Estimates, from a fitted model

Columns: ML-estimated band-gap energy [eV]; ML-estimated bulk modulus K [GPa]
Cu<sub>1.8</sub>Se<sub>0.1</sub>S<sub>0.9</sub> | 1.98 85
Ba1 O4 Yb2 | 4.36 119
K1.95Cu0.05Zn3S4 | 3.55 36.9
Cs<sub>2</sub>Hg<sub>2.7</sub>Ba<sub>0.3</sub>S<sub>4</sub> (Ibam, No. 72) | 2.70 24.7
K0.95Na0.05CeSe2 | 2.31 36.1
germanium dichloride (GeCl<sub>2</sub>) (C2/m, No. 12) | 4.02 19.7
KSmSn<sub>0.4</sub>Ge<sub>0.6</sub>O<sub>4</sub> | 4.66 91
Mn0.95Cd0.05I2 | 4.04 18.5
Ag2 Ba1 O2 | 2.85 67
Cs3 Nb9 Se32 Te4 | 1.02 27.4
Mn3 O12 Sc2 Si3 | 4.22 154
F1 Sb1 Te1 | 1.31 27.0
ZrW1.88Mo0.12O8 | 3.90 81
Cs3WCl7 | 1.78 13.3
Li<sub>0.5</sub>Si<sub>0.15</sub>Pb<sub>1.75</sub>Ge<sub>0.85</sub>S<sub>4</sub> | 2.09 33.9
InP<sub>0.42</sub>Sb<sub>1.58</sub>O<sub>4</sub> | 3.16 44.5
RbHf<sub>0.15</sub>Sm<sub>0.85</sub>S<sub>2</sub> | 3.04 42.4
CaZn<sub>1.96</sub>O<sub>0.04</sub>N<sub>2</sub> | 1.91 131
Ag2 Bi2 Cl8 S3 Sc2 | 2.06 34.9
ZnBr<sub>0.2</sub>Cl<sub>1.8</sub> | 5.84 16.8
Ga<sub>1.95</sub>Cu<sub>0.05</sub>S<sub>2.9</sub> | 2.79 48.5
Eu2 Ge2 Ni1 O1 S6 | 1.86 51
Co1 O1 S1 Y1 | 1.00 94
Er<sub>0.8</sub>Lu<sub>0.2</sub>FeO<sub>3</sub> | 1.98 183